Compound, Space group, Method, Remark, Result
a-Al2O3 with a largely disordered Nb3Pt overlayer, -, ML-DFT-r2SCAN, a learned potential made the glass, unrelaxed work of adhesion 3.12 J m-2
"Zn0.375Cd0.625Se–InAs heterointerface, pseudomorphic on GaAs(001)", -, ML-HSE06 + SOC, this method failed a lab check, valence-band offset (first layer minus the second layer) -0.98 eV
monolayer WSSe (Se side down) on CoSi2(111), -, ML-r2SCAN+rVV10, -, rigid work of separation 0.37 J m-2
LaPaBiBO7, P2_1/c, "ML-HSE06 with spin-orbit coupling where it matters, over all directions", -, me* 13.6 m_e
LiMnP2O7, C2, ML-r2SCAN+U, -, mh 4.3 m_e
Ta2Al4Ga5Ag2Ge4, P3m1, ML-DFT-r2SCAN, -, enthalpy of formation -0.08 eV per atom
CdBiNpO6, P-31c, ML-DFT-HSE06, -, estimated band gap 2.18 eV
Li2HgICl3, Cm, ML-r2SCAN+rVV10, -, mh 1.46 m_e